These notes report only estimates from a machine-learned model of what the named methods would give, not calculations or measurements. Some random noise has been added.

Estimated HSE06 association energy (neutral pair from neutral constituents, isolated defects minus complex) for a pair made of an indium-for-gallium substitution and a scandium interstitial (In<sub>Ga</sub>–Sc<sub>i</sub>) in gallium arsenide: about 0.4 eV.
Note that the estimated HSE06 pair binding energy (neutral pair from neutral constituents, positive means attraction) for the Cr_Ga–Cr_i pair in CuAu-type In0.5Ga0.5As (an ordered alloy) is 1.8 eV.
For the Sc–Mg complex (Sc(Zr)–Mg(Zr)) in monoclinic zirconium oxide (No. 14), the binding energy (energy released on pairing) for neutral pair from neutral constituents expected from estimated HSE06 is about -0.1 eV.
We report the estimated HSE06 binding energy of the complex (neutral pair from neutral constituents, energy cost of separating the pair) for $\mathrm{Ru_{i}}$–$\mathrm{Ti_{i}}$ in rutile titanium(IV) oxide as about -1.1 eV.
Modelling the P_O–Si_O pair in m-HfO2 with estimated HSE06, one finds that the association energy (> 0 is attractive) for neutral pair from neutral constituents is about 0.7 eV.
Note on the As-on-Mo substitution directly beside Sb substituting for Mo in 1L MoTe₂: association energy (energy released on pairing, with all species neutral) with estimated HSE06 is about 1.1 eV.
Evaluating the E_bind (> 0 is attractive) for neutral defects for the Ru–H complex (Ru_i–H_i) in zinc blende ZnSe (F-43m, No. 216) with estimated HSE06 gives 1.9 eV.
Method: estimated HSE06; property: binding energy (positive if they attract) (between neutral defects); structure: Ni on Cd's site next to Si on Te's site in zinc-blende CdTe (F-43m); value: 1.13 eV.
For Cl on O's site next to interstitial N in rutile SnO2 (P42/mnm), the estimated HSE06 association energy for neutral defects (positive means attraction) is 1.6 eV.
Question: For a vacancy of F next to H on F's site in CaF2 (Fm-3m), what is the binding energy (positive if they attract) (between neutral defects) in estimated HSE06? Answer: 2.8 eV.
The estimated HSE06 data give the association energy (> 0 is attractive) for neutral pair from neutral constituents for the V_In-Au_In complex in InP as about 0.32 eV.
The estimated HSE06 result for the binding energy (positive if they attract) (between neutral defects) of a defect pair of Cr at an interstitial site and Li at an interstitial site in gallium arsenide is 0.42 eV.
Checked the estimated HSE06 pair binding energy (> 0 is attractive) for neutral pair from neutral constituents for N on O's site next to Sc on Si's site in α-quartz SiO2 (P3221) and got 0.6 eV.
If you need the binding energy (positive if they attract) (between neutral defects) for a Sr–Ti defect pair (SrHf–TiSi) in hafnon (HfSiO4), estimated HSE06 gives 0.49 eV.
In the estimated HSE06 description of Sr on Zr's site next to interstitial Zn in ZrSiO4 (I41/amd), the E_bind for neutral pair from neutral constituents (energy cost of separating the pair) is 6.8 eV.
The predicted E_bind (positive = bound) for neutral pair from neutral constituents for the (Cl_i + Si_In) complex in bixbyite In2O3 (Ia-3, no. 206), using estimated HSE06, is about 2.5 eV.
